| formula | space group | method | electron effective mass m* [m_0] |
|---|---|---|---|
| hexagonal RbGeAs | P63mc | ML-r2SCAN+rVV10 | 0.19 |
| Cs2TiO2Te | Cmcm | ML-r2SCAN meta-GGA | 1.7 |
| triclinic Ta2Fe3NiO10 | P1 | ML-r2SCAN+U | 14 |
| triclinic CsK2RbMoBr2O4 | P-1 | ML-r2SCAN meta-GGA | 7 |
| trigonal BaGe2O4 | P3 | ML-r2SCAN meta-GGA | 1.2 |
| CaMnRu2O7 | P21/c | ML-r2SCAN+U | 3 |
| orthorhombic KAuPuS3 | Cmcm | ML-r2SCAN+rVV10 | 8 |
| triclinic CsNbWO5F2 | P1 | ML-r2SCAN+rVV10 | 1.2 |
| Ca2LuSbO6 | P21/c | ML-r2SCAN meta-GGA | 0.5 |
| triclinic C17H7BrMnNO4 | P-1 | ML-r2SCAN+rVV10 | 9 |
| monoclinic Ti3Sn5S12 | Pm | ML-r2SCAN+rVV10 | 1.5 |
| monoclinic Mg2Pt3O8 | C2/m | ML-r2SCAN meta-GGA | 1.5 |